SrBeBiH [#166]
functional: ML-DFT-r2SCAN
shear modulus: 32.1 GPa